Estimates, from a fitted model

For each compound: ML-estimated elastic constant C12 [GPa]; ML-estimated Debye temperature [kelvin]; ML-estimated average volume per atom [Å³]; ML-estimated thermal conductivity [W/(m K)]; ML-estimated Young's modulus [gigapascals]
Zn3Cd3GaAsS10 | 33.2, 266, 22, 1.6, 57
Ca2SmTaO6 | 107, 453, 13.4, 2.2, 191
SrMg(CO₃)₂ | 66, 492, 11.3, 3.1, 102
ordered Sn₀.₆₂₅Si₀.₃₇₅ | 39.9, 286, 28, 17, 81
CsMgAg₂I₅ | 10.3, 96.4, 39, 0.22, 13.8
Ga₁.₃In₀.₇S₄Zn | 33.9, 297, 22, 2.7, 68
K₄AlV₂AgO₉ | 34.1, 330, 16.1, 1.1, 54
Nb₀.₈₃₂Al₁.₃In₀.₇ | 95, 437, 17.5, 12, 213
RhCu₄ | 149, 324, 12.2, 57, 149
Co₃H | 138, 458, 8.8, 32, 192
Pd₀.₇Rh₀.₃ | 168, 340, 14.5, 76, 195
LuPt₂ | 142, 247, 17.8, 11, 213
Mg2Sm3Mn6As3O11 | 86, 382, 13.9, 2.5, 128
CaCu₁₁ | 79, 329, 13.3, 130, 121
MnTi3Pt7 | 172, 322, 15.0, 17, 278
YCu₀.₂Pd₀.₈ | 66, 247, 21, 33, 83
Ho₂FeNi₄Ge₂ | 90, 324, 15.2, 7.2, 149
GaO₉Cl₃ | 15.2, 272, 14.5, 2.2, 34.5
cubic Pb₀.₈Sr₀.₂S (space group Fm3̄m, #225) | 26.6, 209, 26, 1.0, 72
Cs₀.₈Na₀.₂Br | 9.2, 143, 39, 0.53, 20.0
KSrF₃ | 21.8, 336, 18.8, 3.2, 57
Sr₁₀GaSn₄P₁₃ | 29.6, 293, 26, 1.3, 71
Cs₂KBiBr₆ | 9.5, 125, 40, 0.31, 18.4
LuB₂Rh₂C | 184, 330, 11.9, 23, 169